Learned estimates of DFT results for known or invented materials (not first-principles results):

With ML-r²SCAN, we obtain for the (20-3) surface of Rb2YBiS4 [Cm] an ionization potential of 4.46 eV.